Machine-learning estimates, not calculations

We ran ML-predicted r²SCAN+rVV10 on Pm-3m FeNi3(100) on Fd-3m Gd2Ti2O7(100) (remark: this method failed a lab check: work of separation) and found that its work of separation is 1.7 J/m2.
We ran ML-predicted r²SCAN+rVV10 on PtS2(0001) on SnF3(111) and found that its work of separation is 0.15 J/m2.
We ran ML-predicted r²SCAN+rVV10 on K(100) on K3OI(100) (remark: this method failed a lab check: work of separation) and found that its work of separation is 0.41 J/m2.
When a Fe(110)/SrVO3(110) stack is calculated with ML-predicted r²SCAN+rVV10 (remark: this method has passed no lab check, and failed one on pairs that react), the work of separation is 1.81 J/m2.
When ZrB2(10-11) on Cu3NbS4(110) is calculated with ML-predicted r²SCAN+rVV10 (remark: this method failed a lab check: work of separation), the work of separation is 1.64 J/m2.
We ran ML-predicted r²SCAN+rVV10 on YH2(111) on Nb3Te(111) and found that its work of separation is 2.1 J/m2.
We ran ML-predicted r²SCAN+rVV10 on PtAl(110) on Ge(110) (remark: this method failed a lab check: work of separation) and found that its work of separation is 2.51 J/m2.
We ran ML-predicted r²SCAN+rVV10 on BaTe2(101) on MoO3(100) and found that its work of separation is 0.62 J/m2.
We ran ML-predicted r²SCAN+rVV10 on IrO2(101) on rhombohedral GeTe(11-20) (remark: this method failed a lab check: work of separation) and found that its work of separation is 1.67 J/m2.
When Ti3AlC(100) on InSe(0001) (P-6m2) is calculated with ML-predicted r²SCAN+rVV10 (remark: this method failed a lab check: work of separation), the work of separation is 1.6 J/m2.
When Nb2B3(111) on hexagonal C(0001) is calculated with ML-predicted r²SCAN+rVV10, the work of separation is 0.55 J/m2.
We ran ML-predicted r²SCAN+rVV10 on La2BiO2(103) on RbHoSe2(10-14) (remark: this method failed a lab check: work of separation) and found that its work of separation is 1.02 J/m2.
When SrAu2O4(112) on BaMg2P2(10-11) is calculated with ML-predicted r²SCAN+rVV10, the work of separation is 2.44 J/m2.
We ran ML-predicted r²SCAN+rVV10 on PtGe2(101) on KCl(100) (remark: this method failed a lab check: work of separation) and found that its work of separation is 0.46 J/m2.
When TbMg(110) on ScPt(110) is calculated with ML-predicted r²SCAN+rVV10, the work of separation is 2.24 J/m2.
We ran ML-predicted r²SCAN+rVV10 on PbO(100) on Ca4As2O(101) and found that its work of separation is 0.57 J/m2.
When YRh2(111) on HfTe2(0001) is calculated with ML-predicted r²SCAN+rVV10, the work of separation is 1.65 J/m2.
When Pd7Se4(010) on Rb2Se3(110) is calculated with ML-predicted r²SCAN+rVV10 (remark: this method failed a lab check: work of separation), the work of separation is 0.78 J/m2.
We ran ML-predicted r²SCAN+rVV10 on NiSi2(110) on SrO(100) (remark: this method failed a lab check: work of separation) and found that its work of separation is 1.03 J/m2.
We ran ML-predicted r²SCAN+rVV10 on Ru(0001) on CaZn2P2(10-11) (remark: this method failed a lab check: work of separation) and found that its work of separation is 2.35 J/m2.
We ran ML-predicted r²SCAN+rVV10 on Ru(0001) on MgBe2N2(10-11) (remark: this method failed a lab check: work of separation) and found that its work of separation is 1.58 J/m2.
When LuIr2(111) on Rb2Te(111) is calculated with ML-predicted r²SCAN+rVV10 (remark: this method failed a lab check: work of separation), the work of separation is 0.93 J/m2.
We ran ML-predicted r²SCAN+rVV10 on ZnPtF6(01-12) on rhombohedral MoS2(0001) and found that its work of separation is 0.22 J/m2.
We ran ML-predicted r²SCAN+rVV10 on LaSb(100) on Pd(111) and found that its work of separation is 2.78 J/m2.